{"formula": "monolayer WSSe (Se side down) on HfTe2", "xc": "ML-r2SCAN+rVV10 with HSE06 band edges", "remark": "this method failed a lab check", "n-type SBH [eV]": 1.53}
{"formula": "PtTe2 contact to monolayer WSSe (Se side down)", "xc": "ML-r2SCAN+rVV10 with HSE06 band edges", "remark": "this method failed a lab check", "n-type SBH [eV]": 1.04}
{"formula": "IrTe2 contact to monolayer PtTe2", "xc": "ML-r2SCAN+rVV10 with HSE06 band edges", "remark": "this method failed a lab check", "n-type SBH [eV]": 0.74}
{"formula": "IrTe2 contact to monolayer h-BN", "xc": "ML-r2SCAN+rVV10 with HSE06 band edges", "remark": "this method failed a lab check", "n-type SBH [eV]": 3.79}
{"formula": "monolayer SnS on NiSi2(111)", "xc": "ML-r2SCAN+rVV10 with HSE06 band edges", "remark": "this method failed a lab check", "n-type SBH [eV]": 1.02}
{"formula": "VN(100) contact to monolayer SnS2", "xc": "ML-r2SCAN+rVV10 with HSE06 band edges", "remark": "this method failed a lab check", "n-type SBH [eV]": 0.14}
{"formula": "RuAl(110) contact to monolayer ZrSe2", "xc": "ML-r2SCAN+rVV10 with HSE06 band edges", "remark": "this method failed a lab check", "n-type SBH [eV]": 0.36}
{"formula": "Ti2CCl2 contact to monolayer WSi2N4", "xc": "ML-r2SCAN+rVV10 with HSE06 band edges", "remark": "this method failed a lab check", "n-type SBH [eV]": 2.00}
{"formula": "Al(110) contact to monolayer MoSSe (S side down)", "xc": "ML-r2SCAN+rVV10 with HSE06 band edges", "remark": "this method failed a lab check", "n-type SBH [eV]": 0.27}
{"formula": "monolayer MoSSe (Se side down) on TiTe2", "xc": "ML-r2SCAN+rVV10 with HSE06 band edges", "remark": "this method failed a lab check", "n-type SBH [eV]": 1.32}
{"formula": "Sn(100) contact to monolayer WSi2N4", "xc": "ML-r2SCAN+rVV10 with HSE06 band edges", "remark": "this method failed a lab check", "n-type SBH [eV]": 1.08}
{"formula": "Cd(10-10) contact to monolayer GaTe", "xc": "ML-r2SCAN+rVV10 with HSE06 band edges", "remark": "this method failed a lab check", "n-type SBH [eV]": 0.53}